Calculated results with some random noise added

monoclinic HfO2 (P21/c), C on O's site; approximate hybrid DFT (HSE06); transition level below conduction band (+4/+3): 2.89 eV
wurtzite GaN, Al–vacancy pair moving on the Ga sublattice, charge state -3; approximate DFT (r2SCAN); migration barrier (within the (0 0 1) plane): 2.16 eV
θ-Al$_{2}$O$_{3}$, Ni interstitial migration, charge state +2, unpaired electrons: 2; approximate DFT (r2SCAN); migration barrier (along [0 1 0]): 0.49 eV
β-Si$_{3}$N$_{4}$, pair made of Mg replacing Si and Mg replacing Si (Mg$_\text{Si}$–Mg$_\text{Si}$); approximate hybrid DFT (HSE06) (remark: Mg_Si–Mg_Si(-4) may not be converged); transition level above valence band (-3/-4): 3.02 eV